ML-r2SCAN predicts that YAl(BO<sub>3</sub>)<sub>2</sub> (P3c1, trigonal) has a highest Γ-point LO phonon wavenumber of 1421 1/cm.